Machine-learning estimates, not calculations

HfO<sub>2</sub> [Pca2<sub>1</sub>, #29], complex formed by B substituting for Hf and Ca substituting for Hf by estimated DFT-HSE06 → E<sub>b</sub> (B<sub>Hf</sub> (q = -1) + Ca<sub>Hf</sub> (q = 0) ⇌ (B<sub>Hf</sub>–Ca<sub>Hf</sub>) (q = -1), positive = bound) 1.63 eV
α-Al<sub>2</sub>O<sub>3</sub> [R-3c, #167], complex formed by Ag substituting for Al and Se substituting for O by ML-DFT-HSE06 (remark: shallow levels aren't counted) → (0/-) thermodynamic transition level above the valence band edge 2.43 eV
4H-SiC, complex formed by Ga substituting for Si and vanadium substituting for Si by ML-predicted DFT-HSE06 → E<sub>b</sub> (Fermi energy at the valence band edge, positive = bound) 0.39 eV
α-quartz SiO<sub>2</sub>, complex formed by Sc substituting for Si and interstitial Be by ML-estimated DFT-HSE06 → E<sub>b</sub> (Fermi energy at mid-gap, positive = bound) 3.04 eV
monoclinic Ga<sub>2</sub>O<sub>3</sub>, complex formed by Be substituting for Ga and Lu substituting for Ga by ML-DFT-HSE06 (remark: shallow levels aren't counted) → (0/-) thermodynamic transition level above the valence band edge 1.23 eV
zinc-blende GaAs [F-43m, #216], complex formed by Cu substituting for Ga and Mg substituting for Ga by ML-predicted DFT-HSE06 (remark: shallow levels aren't counted) → (-/2-) thermodynamic transition level above the valence band edge 0.43 eV
diamond cubic Si [Fd-3m], In on Si's site next to interstitial Mn by ML-estimated DFT-HSE06 → E<sub>b</sub> (neutral pair from neutral constituents, positive = bound) 1.54 eV
diamond-cubic C [Fd-3m, #227], Va<sub>C</sub>-mediated Mo<sub>C</sub> diffusion, +2 charge state by ML-predicted DFT-r2SCAN → migration barrier 8.77 eV